Estimates, from a fitted model

Each compound, then its ML-estimated enthalpy of formation [eV/atom]
SrGa2Si3O10: -2.95
ZrSe2Br12: -0.64
SI2N6: 0.52
AlSiNi2: -0.55
AgCl0.99F0.01: -0.66
copper(II) hexafluorosilicate: -2.85
Zn3Bi2: -0.02
Re0.69W0.31O3: -1.70
Sn3C2Cl20: -0.77
K3Li(MoO4)2: -2.23
Ca3Rh: -0.31
Ti3N0.4902I0.7998: -0.84
CaSr2: -0.03
germanium monoxide: -1.41
Sr2HN: -0.74
Rb2NaLaCl6: -2.44